Estimates for ideal, clean interfaces

Task: estimate the ML-r2SCAN+rVV10 result for Pm-3m ErMg(111) on P-3m1 ZrSe2(0001) (remark: this method failed a lab check: work of separation).
Answer: W_sep 2.17 J/m^2

Q: What does ML-r2SCAN+rVV10 give for rhombohedral RbSmSe2(10-14) covered by trigonal MgCl2(0001)?
A: The W_sep is 0.22 J/m^2.

Q: What does ML-r2SCAN+rVV10 give for tetragonal MoSi2(110) covered by orthorhombic Cr3C2(001)?
A: The W_sep is 4.47 J/m^2.

Task: estimate the ML-r2SCAN+rVV10 result for Pbcn Rh2S3(010) on Pca21 ZrO2(100).
Answer: W_sep 0.56 J/m^2